Output of a DFT surrogate for possibly hypothetical materials (not calculations).

When Sr2MgBiP (space group Cmc21) is calculated with ML-r2SCAN and r2SCAN+rVV10, the ε_∞ is 8. We ran ML-r2SCAN+U on Sc3WO6 (space group R-3, #148) and found that its formation enthalpy is -3.3 eV/atom. We ran ML-r2SCAN and HSE06 on CsK3V4N8 (space group P2_12_12, #18) and found that its ε_∞ is 5.9. When the P-4m2 HgCdTe2(001) [zincblende (100)]/I4_1/amd ScVO4(110) interface, coincidence cell 2 is calculated with ML-r2SCAN+rVV10 with HSE06 band edges, the barrier height for holes going from the film to the substrate is 3.8 eV. When Zr6NP2 (space group C2/m, #12) is calculated with ML-r2SCAN, the shear modulus is 79 GPa. When KScFe(CN)6 (space group P-1) is calculated with ML-HSE06, the ε_∞ is 2.9. We ran ML-r2SCAN+U on Co3Ag2P2H2O10 (space group C2/m, #12) (remark: without LO-TO splitting) and found that its maximum zone-center phonon frequency (no LO-TO splitting) is 2814 cm^-1. When the TaSe2/single-layer PbI2 contact is calculated with ML-r2SCAN+rVV10, the unrelaxed interfacial cleavage energy is 0.2 J/m2. When SnTiO4 (space group I4_1/amd, #141) is calculated with ML-HSE06, on the structure from r2SCAN, the ε_∞ (HSE06) is 4.3. We ran ML-r2SCAN with HSE06 band edges on S(P) in MgP2 (space group Pna2_1, #33) (remark: further charges may be stable) and found that its (0/+) defect level above the top of the valence band is 1.2 eV. We ran ML-HSE06 with spin–orbit coupling on the ZnSe/Ge0.59375Si0.40625 heterojunction (substrate: Si(001)) (remark: this method failed a lab check) and found that its barrier height for holes going from the first layer to the second layer is -1.1 eV. We ran ML-r2SCAN on a neutral Si vacancy in Ti3SiNi3N4 (space group Cc) (Si-rich) and found that its ΔE_f is 1.5 eV. When the R-3m Ba3As2O8(0001)/Pnma SrZrO3(010) interface is calculated with ML-r2SCAN+rVV10 with HSE06 band edges, the barrier height for holes going from the film to the substrate is -1.1 eV. When amorphous Si83K13Co4 oxide is calculated with ML-r2SCAN+rVV10 (remark: a learned potential made the glass), the E is 53 GPa. We ran ML-DD-RSH-CAM on La on Sr's site in Sr2MgBiSb (space group Cmc21) (remark: further charges may be stable) and found that its (0/+) defect level above the top of the valence band is 1.3 eV. When Ru(0001) in contact with rock salt-type KBr(110) is calculated with ML-r2SCAN+rVV10 with HSE06 band edges, the Schottky barrier Φ_n is 2.1 eV. When Sr migration by the vacancy mechanism in SrGe2O5 (space group P-1) (charge: 2, path: the easiest) is calculated with ML-r2SCAN on a learned potential's paths, the E_mig is 3.3 eV. We ran ML-r2SCAN on ScPtZnIn (space group F-43m) and found that its Drude plasma frequency is 4.8 eV. We ran ML-r2SCAN+U on Fe and Na on each other's sites in Na2FeF5 (space group C2/c) (charge: 0) and found that its formation energy of a pair of neighbouring anti-site defects is 1.6 eV. When the Hf_Si + Si_Hf antisite pair in Hf3SiO8 (space group P-1, #2) (charge: 0) is calculated with ML-r2SCAN, the formation energy of a pair of neighbouring anti-site defects is 2.2 eV. We ran ML-r2SCAN on amorphous Si19.5Y16.7La4.5O36.8N22.6 (remark: a learned potential made the glass) and found that its estimated bandgap energy with band tails included is 3.3 eV. When V(Sb)^{0} in GST124 (space group R-3m, #166) (μ_Sb at the Sb-rich limit) is calculated with ML-r2SCAN+rVV10, the ΔE_f is 0.4 eV. We ran ML-r2SCAN on Y12Ni2Se6SO3 (space group P-3m1, #164) and found that its shear modulus is 52 GPa. When the (10-14) surface of ScZrCP (space group R3m, #160) is calculated with ML-r2SCAN, the E_ads(H) from r2SCAN is -0.7 eV.